Rough figures, taken from calculations and perturbed at random.

The entry for a film of Pt$_{3}$Pb on Ge (100) (remark: this method failed its lab check) records the approximate r²SCAN with HSE06 band edges Schottky barrier Φ$_{n}$ as about 0.79 eV.
Estimated Schottky barrier Φ$_{n}$ for a film of ScAu on ZnO (000-1) (remark: this method failed its lab check) (approximate r²SCAN with HSE06 band edges): about 0.0 eV.
The predicted Schottky barrier Φ$_{n}$ for a ScSi (111) [Cmcm]/ZrS$_{2}$ (0001) [P-3m1] stack (remark: this method failed a lab check: a barrier's change between two metals on one substrate), using approximate r²SCAN+rVV10 with HSE06 band edges, is 0.46 eV.
We report the approximate r²SCAN with HSE06 band edges Schottky barrier Φ$_{n}$ for TiRe on ZnO(0001) (remark: this method failed its lab check) as -1.1 eV.
We report the approximate r²SCAN+rVV10 with HSE06 band edges Schottky barrier Φ$_{n}$ for a Cu$_{3}$Au (110) [Pm-3m]/LaAlO$_{3}$ (11-20) [R-3c] stack (remark: this method failed a lab check: a barrier's change between two metals on one substrate) as about 1.86 eV.
The short answer is that the approximate r²SCAN+rVV10 with HSE06 band edges Schottky barrier Φ$_{n}$ for monolayer WSSe (S side down) on Ti(10-11) (remark: this method failed a lab check: a barrier's change between two contacts, against spectra) is 0.50 eV.
The entry for a film of Zr$_{2}$Pd on SiGe (100) (remark: this method failed its lab check) records the approximate r²SCAN with HSE06 band edges Schottky barrier Φ$_{n}$ as about 0.8 eV.
We consider a-Y$_{0.7}$Nb$_{0.3}$O$_{1.8}$ deposited on 4H-SiC (remark: a learned potential made the glass; this method failed a lab check: barrier for electrons), for which the approximate r²SCAN with hybrid band edges conduction-band edge of Y$_{0.7}$Nb$_{0.3}$O$_{1.8}$ above that of 4H-SiC is -0.76 eV.
The approximate r²SCAN with hybrid band edges prediction for the conduction-band edge of Si$_{1}$O$_{1.45}$N$_{0.36}$ above that of 4H-SiC of a-SiO$_{1.45}$N$_{0.36}$ deposited on 4H-SiC (remark: a learned potential made the glass; this method failed a lab check: barrier for electrons) is about 2.2 eV.
Entry for a film of C$_{49}$-TiSi$_{2}$ on α-Ga$_{2}$O$_{3}$ (0001) (remark: this method failed its lab check): approximate r²SCAN with HSE06 band edges Schottky barrier Φ$_{n}$ = 0.6 eV.
